Estimates, from a fitted model

Columns: ML-estimated formation enthalpy [eV/at.]; ML-estimated total thermal conductivity [W/(m K)]; ML-estimated Young's modulus [gigapascals]
CeSb3 | -0.75 9.6 85
HoS2 | -1.95 2.59 119
ScNiSn2 | -0.58 22.8 110
ZrV3Br12Cl | -1.26 0.72 19.3
CaHgO2 | -1.95 6.2 59
YbGa3 | -0.47 29.9 102
Li3WO3N | -1.96 3.08 74
CaTb6Si7O24 | -3.57 2.90 164